# Neural-network predictions for materials that may not exist (not simulated directly)

- NbHTeSe (space group R3m): ML-r2SCAN+rVV10 and HSE06 ε_s 14.2
- a-Te₀.₅₁Sc₀.₄₉O₁.₇₅₅: an ML model of a learned potential mass per unit volume 4.35 g/cc